ML-r²SCAN gives VPt3 on GaP(001) an interface energy of 0.55 J/m². ML-r2SCANh gives SrZr5O11 (space group P21/c) a static dielectric constant of 18.1. ML-DD-RSH-CAM predicts that a Sr-on-Mn antisite (Sr(Mn)) in Sr5Mn3O11 (space group P-1) (remark: further charges may be stable) has a transition level above valence band (0/-1) of 1.64 eV. ML-r²SCAN predicts that SrZrAl4Sn2TeO12 (space group I41md) has a hole mass of 2.66 m_e. ML-r2SCAN+rVV10 predicts that Be2Nb6I13F5 (space group P-1) has a formation energy of -1.34 eV/atom. ML-r2SCAN+U gives Nb3Al2FeO6F12 (space group P-1) an electron effective mass of 37 m_e. ML-r²SCAN gives Ca7BeZn3F22 (space group C2/m) a bulk modulus of 85 GPa. ML-r2SCAN+rVV10 with HSE06 band edges predicts that triclinic HfZrO4(001) [baddeleyite (001)] covered by fcc Al(100) (remark: this method failed a lab check) has an electron barrier of 0.86 eV.